This document contains no calculations or measurements, only machine-learned estimates of what each named method would give. Some random noise has been added.

Note on a complex of F substituting for O and Y at a site normally held by Ti at nearest-neighbour separation in tetragonal SrTiO3: binding energy (neutral pair relative to its separate neutral parts, positive if bound) with surrogate HSE06 is about 3.4 eV.
Estimated binding energy (energy released when two neutral defects form a neutral pair) for one Si atom in place of a host O atom directly beside As on the O sublattice in fluorite CeO2 (surrogate HSE06): 0.1 eV.
Result for a defect pair in Cu2O (Pn-3m) with a vacancy left by a missing Cu atom next to the Ti_i defect, surrogate HSE06 level, binding energy (cost of moving the two defects far apart, all species neutral): 2.6 eV.
In the surrogate r2SCAN description of substitutional Te at the interface that Si(110) forms with EuSi2 (remark: an idealized interface), the segregation energy per dopant atom is -2.89 eV.
For a system consisting of the Nb(110)/HfSi2(111) (C49 structure) stack with 13.2 O atoms per square nanometre between the layers (remark: not checked against measurements), the surrogate r2SCAN relaxed separation energy per unit area is about 0.79 J/m².
